At the ML-r2SCAN level, glassy Hf0.56Al0.44O1.78 (remark: a learned potential made the glass) shows a static dielectric constant of 15.
According to ML-r2SCAN, glassy Zr0.52W0.34Ga0.14O2.27 (remark: a learned potential made the glass) has a static dielectric constant of 16.
At the ML-r2SCAN level, glassy Sn0.64In0.16Al0.12Zr0.08O1.86 (remark: a learned potential made the glass) shows a static dielectric constant of 15.
At the ML-r2SCAN level, glassy Ge36Se33Te20Ti11 (remark: a learned potential made the glass) shows a static dielectric constant of 21.
According to ML-r2SCAN, glassy Ta0.85Nb0.15O2.5 (remark: a learned potential made the glass) has a static dielectric constant of 20.
At the ML-r2SCAN level, glassy Se64Si30Te6 (remark: a learned potential made the glass) shows a static dielectric constant of 6.1.
According to ML-r2SCAN, amorphous Zr90Sb10 oxide (remark: a learned potential made the glass) has a static dielectric constant of 23.
According to ML-r2SCAN, amorphous Zn52Sb35Ge13 oxide (remark: a learned potential made the glass) has a static dielectric constant of 14.